Rough figures, taken from calculations and perturbed at random

* ZB GaAs, 1NN complex of a vacancy on the As sublattice with the H interstitial: approximate HSE06 (remark: v_As–H_i(-2) can rearrange into a lower defect; v_As–H_i can rearrange into a lower defect) transition level above valence band (0/-2) 1.14 eV
* anatase TiO2, nearest-neighbor pair of a missing titanium atom and the oxygen vacancy: approximate HSE06 (remark: the host may rearrange around v_O–v_Ti(+1)) transition level above valence band (+1/-2) 1.95 eV
* hafnon, HfSiO4, La occupying one Hf site and one N atom in place of a host O atom on neighbouring sites: approximate HSE06 (remark: La_Hf–N_O(+1) has rearranged away from the named sites; the host may rearrange around La_Hf–N_O(+1)) transition level above valence band (+1/0) 1.77 eV
* monoclinic HfO2, Ti on the Hf sublattice paired with a single Al atom replacing Hf at nearest-neighbour distance: approximate HSE06 (remark: the host may rearrange around Al_Hf–Ti_Hf(+1)) thermodynamic +1/0 level above the valence band 0.27 eV
* monoclinic ZrO2, complex of Ta in place of one Zr atom and a V_Zr vacancy: approximate HSE06 (remark: the host may rearrange around Ta_Zr–v_Zr(0)) transition level above valence band (0/-3) 1.88 eV
* 4H-SiC, N_i interstitial beside substitutional arsenic on the silicon sublattice: approximate HSE06 transition level above valence band (+2/+1) 0.55 eV
* zinc-blende ZnSe, empty Zn lattice site immediately neighbouring a single Al atom replacing Zn: approximate HSE06 thermodynamic 0/-1 level above the valence band 0.41 eV
* orthorhombic Si2N2O, B on Si's site next to O on N's site: approximate HSE06 location of ε(+1/0) above the valence band edge -0.3 eV